Machine-learning estimates, not calculations

| crystal | method | remark | interface separation energy [J/m^2] |
|---|---|---|---|
| Ir (111)/Ti-ended Ti2AlC (0001) interface | ML-predicted r2SCAN+rVV10 | this method has passed no lab check, and failed one on pairs that react | 6.23 |